Machine-learning estimates, not calculations

When I41/amd Mo2N(001) on P63/mmc Zn(0001) is calculated with ML-predicted r2SCAN+rVV10, the W_sep is 2.28 J/m2. When P42/mnm MoO2(001) on Fm-3m Co2MnGe(111) is calculated with ML-predicted r2SCAN+rVV10, the W_sep is 2.6 J/m2. When Fd-3m LuRh2(110) on F-43m CdSe(110) is calculated with ML-predicted r2SCAN+rVV10 (remark: this method failed a lab check: work of separation), the W_sep is 1.89 J/m2. When Nb₆C₅(111̄) (C2/m) covered by Pd₂B(010) (Pnnm) is calculated with ML-predicted r2SCAN+rVV10, the W_sep is 2.89 J/m2. We ran ML-predicted r2SCAN+rVV10 on TiSb₂(101) (I4/mcm) covered by Pt(100) (Fm3̄m) and found that its W_sep is 3.85 J/m2. When Nb₃Te(100) (Pm3̄n) covered by Tm(0001) (P6₃/mmc) is calculated with ML-predicted r2SCAN+rVV10, the W_sep is 3.03 J/m2. We ran ML-predicted r2SCAN+rVV10 on Im-3m K(111) on P63/mmc MoSe2(0001) (remark: this method failed a lab check: work of separation) and found that its W_sep is 0.62 J/m2. We ran ML-predicted r2SCAN+rVV10 on W₂B(101) (I4/mcm) covered by PdGe(011) (Pnma) and found that its W_sep is 3.54 J/m2. We ran ML-predicted r2SCAN+rVV10 on Cmcm CrB(010) on P63/mmc MnTe(0001) (remark: this method failed a lab check: work of separation) and found that its W_sep is 1.81 J/m2. We ran ML-predicted r2SCAN+rVV10 on I4/mcm Ta2Ni(110) on I4/mcm Ta5Si3(110) and found that its W_sep is 5.08 J/m2. We ran ML-predicted r2SCAN+rVV10 on KErTe₂(101̄4) (R3̄m) covered by Ni₃Sn₄(100) (C2/m) (remark: this method failed a lab check: work of separation) and found that its W_sep is 1.09 J/m2. We ran ML-predicted r2SCAN+rVV10 on TiB(001) (Pnma) covered by TiRe(100) (Pm3̄m) and found that its W_sep is 7.9 J/m2. We ran ML-predicted r2SCAN+rVV10 on InOF(011) (Fddd) covered by C(0001) (P6₃/mmc) (remark: this method failed a lab check: work of separation) and found that its W_sep is 0.27 J/m2. When P63/mmc Ta4AlC3(0001) on P4/mmm MnPt(101) is calculated with ML-predicted r2SCAN+rVV10, the W_sep is 4.37 J/m2. We ran ML-predicted r2SCAN+rVV10 on Ir(001) on molybdite-structured MoO₃(100) (remark: this method failed a lab check: a work of adhesion's change between two substrates) and found that its W_sep is 1.18 J/m2. When HfC(100) (Fm3̄m) covered by Ni₃Se₂(101̄1) (R32) is calculated with ML-predicted r2SCAN+rVV10, the W_sep is 1.42 J/m2. When Be(0001) on HfO₂(210) (polar orthorhombic hafnia type) is calculated with ML-predicted r2SCAN+rVV10 (remark: this method failed a lab check: a work of adhesion's change between two substrates), the W_sep is 1.2 J/m2. When Sr(111) on litharge-structured PbO(001) is calculated with ML-predicted r2SCAN+rVV10 (remark: this method failed a lab check: a work of adhesion's change between two substrates), the W_sep is 0.43 J/m2. We ran ML-predicted r2SCAN+rVV10 on Pd₃Sn(111) (Pm3̄m) covered by ThRh₃(110) (Pm3̄m) and found that its W_sep is 3.43 J/m2. We ran ML-predicted r2SCAN+rVV10 on MgSe₂(110) (Pa3̄) covered by BAs(110) (F4̄3m) and found that its W_sep is 0.77 J/m2. We ran ML-predicted r2SCAN+rVV10 on K₂SiF₆(111) (Fm3̄m) covered by CoSi₂(111) (Fm3̄m) (remark: this method failed a lab check: work of separation) and found that its W_sep is 0.35 J/m2. When Pb₂ZrTiO₆(100) (I4mm) [perovskite (110)] covered by Ta(110) (Im3̄m) is calculated with ML-predicted r2SCAN+rVV10 (remark: this method failed a lab check: work of separation), the W_sep is 2.91 J/m2. When Rh(001) on antifluorite-structured Na₂O(110) is calculated with ML-predicted r2SCAN+rVV10 (remark: this method failed a lab check: a work of adhesion's change between two substrates), the W_sep is 1.61 J/m2. When SrSi₆N₈(100) (Imm2) covered by ScPt(110) (Pm3̄m) is calculated with ML-predicted r2SCAN+rVV10 (remark: this method failed a lab check: work of separation), the W_sep is 2.29 J/m2.